Task: estimate the ML-r²SCAN+rVV10 result for Al₁₈.₈La₁₁.₉Zr₇.₇O₆₁.₅ glass (remark: a learned potential made the glass).
Answer: ΔEf -3.5 eV per atom

Task: estimate the ML-r²SCAN+rVV10 result for the Pd₃Te₂(010) (Cmcm)/Ge(110) (Fd-3m) interface (remark: this method failed a lab check).
Answer: work of interfacial separation 1.8 J m-2

Q: What does ML-r²SCAN give for RuTa₂Pb₅ (I4/mmm)?
A: The formation energy is 0.2 eV per atom.

Q: What does ML-HSE06 with spin–orbit coupling give for the Zn₀.₆₂₅Mg₀.₃₇₅Se₀.₃₁₂₅Te₀.₆₈₇₅/AlSb heterojunction, (110) orientation, at the in-plane lattice constant of CdSe (remark: this method failed a lab check)?
A: The barrier height for holes going from Zn₀.₆₂₅Mg₀.₃₇₅Se₀.₃₁₂₅Te₀.₆₈₇₅ to AlSb is -0.9 eV.